Crystal, Symmetry, Case, Theory, Remark, Result
"C2/m SrBi2O4 (100) grown on F-43m HoAuSn (110), lattice match 2", -, -, ML-r²SCAN+rVV10, this method failed a lab check, work of separation 0.96 J/m²
La4N2Se3, No. 164, -, ML-DFT (r2SCAN), -, estimated band gap 1.67 eV
CaY2Ag3, No. 164, (0001) surface, an ML model of the study of adsorption in HSE06 (starting from r²SCAN+rVV10's structures), -, adsorption energy of H by HSE06 -0.65 eV
I41/a SrMoO4(001) on P-43m Co3CrTe4(110), -, -, ML-r²SCAN+rVV10 with HSE06 band edges, -, valence offset (film less substrate) -3.70 eV
Zr3Rh2PtIn2Si, No. 38, -, ML-DFT (r2SCAN), -, shear modulus 67 GPa
YbCl2, No. 61, -, ML-r²SCAN+rVV10, -, estimated band gap 1.10 eV
TiO2, No. 12, substitutional Cl on the O site (Cl_O), ML-hybrid DFT (HSE06), further charges may be stable, transition level above valence band (+1/0) 3.95 eV
Al3Ga3Au3NO12, No. 156, temperature: 300, ML-DFT (r2SCAN), -, mean lattice thermal conductivity with one isotope of each element at 300 K by the Boltzmann equation in r2SCAN 21.9 W/(m K)
Cu5Ge2Sb2Te2P3, No. 221, (111) surface, ML-r²SCAN+rVV10, -, surface energy 0.60 J/m2
solid solution of ruthenium in rhodium at a temperature of 600 K, -, -, ML-DFT (r2SCAN), -, free energy of segregation to grain boundaries -0.10 eV
P-43m Cu3NbSe4 (100) grown on Pnma SrHfO3 (101), -, -, ML-r²SCAN+rVV10, this method failed a lab check, work of separation 1.05 J/m²
Th2Ir6Be, No. 225, (110) surface, ML-DFT (r2SCAN), -, work function 4.12 eV